The numbers that follow are not calculations or measurements: all are machine-learned estimates of what the specified method would give. Some random noise has been added.

For TiN(001) on WC-ended ζ-Fe2N-type W2C(110) with H at 0.11 monolayer coverage where the two meet (remark: not checked against measurements), the interfacial work of separation (both surfaces relaxed, impurity retained by the one that binds it more strongly) at the ML-estimated r2SCAN level of theory is about 1.8 J/m².
We report the ML-estimated r2SCAN+rVV10 work of separation (relaxed, with the impurity staying on whichever surface gives the lower energy) for Rh(001) bonded to delafossite-type PdCoO2(01-12) with C at a dose of 4.6e14 cm^-2 in between (remark: this method has passed no lab check, and failed one on pairs that react) as about 1.9 J/m2.
Turning to the interface between Bi(0001) and MoSi2(110) (molybdenum disilicide structure) containing N at an areal density of 4.0 nm^-2 (remark: not checked against measurements), the ML-estimated r2SCAN film-substrate work of separation (including relaxation, with the impurity remaining on the surface where it is more stable) amounts to 0.40 J/m2.
Going by ML-estimated r2SCAN+rVV10, the relaxed film-substrate work of separation for Sb(0001) bonded to Ti-ended Ti2SnC(0001) (211 MAX structure) with an amount of Zr equivalent to 0.43 ML in between (remark: this method has passed no lab check, and failed one on pairs that react) should be about 3.4 J/m².
For W(110) deposited over 7.9 N atoms per square nanometre on Nb2O5(111) (B-type pentoxide structure) (remark: this method failed a lab check: a work of adhesion's change between two substrates), we find the ML-estimated r2SCAN+rVV10 interfacial work of separation to be 1.32 J/m2.
The table lists the ML-estimated r2SCAN+rVV10 impurity-modified work of separation for the TiN(001)/baddeleyite-type ZrO2(-111) interface after the addition of O at an areal density of 11.3 nm^-2 (remark: this method failed a lab check: a work of adhesion's change between two substrates) as 0.3 J/m².
Turning to an interface holding S at 0.38 monolayer coverage between Rh(001) and polar orthorhombic hafnia-type ZrO2(100) (remark: not checked against measurements), the ML-estimated r2SCAN relaxed adhesion energy (work per area to split the interface, minimized over which surface keeps the impurity) amounts to 0.1 J/m².
Result for Sb(0001) on Mo-ended cubic perovskite-type SrMoO3(001) with N at a coverage of 1.57 ML where the two meet (remark: this method has passed no lab check, and failed one on pairs that react), ML-estimated r2SCAN+rVV10 level, work of adhesion (energy per area to part the interface into relaxed surfaces, leaving the impurity where the energy is lower): 0.4 J/m2.
In ML-estimated r2SCAN+rVV10, the interfacial work of separation associated with the Mo(110)/LaScO3(100) (orthorhombic perovskite structure) boundary decorated with C impurities at 9.8e14 cm⁻² (remark: this method failed a lab check: a work of adhesion's change between two substrates) is 1.06 J/m².
The ML-estimated r2SCAN result for the work of separation of Cr(110) bonded to Sn-ended Zr2SnC(0001) (211 MAX structure) with an amount of H equivalent to 0.12 ML in between (remark: not checked against measurements) is 2.8 J/m2.
The value we adopt for the ML-estimated r2SCAN relaxed film-substrate work of separation of the interface between Bi(0001) and MoSi2(110) (molybdenum disilicide structure) containing Cr at 2.4 atoms per nm² (remark: not checked against measurements) is 1.1 J/m2.
Q: What is the ML-estimated r2SCAN interfacial work of separation (both surfaces relaxed, impurity retained by the one that binds it more strongly) for the TiN(001)/ReB2(11-20) (rhenium diboride structure) interface after the addition of H at an areal density of 8.0 nm^-2 (remark: not checked against measurements)? A: 1.0 J/m².
Using ML-estimated r2SCAN+rVV10, we find that the relaxed separation work (lower of the values for leaving the impurity on the film or on the substrate) for an overlayer of Ta(110) on AlF3(10-10) (rhombohedral trifluoride structure) with B at 10.8 atoms per nm² at the buried interface (remark: this method failed a lab check: a work of adhesion's change between two substrates) is 0.3 J/m².
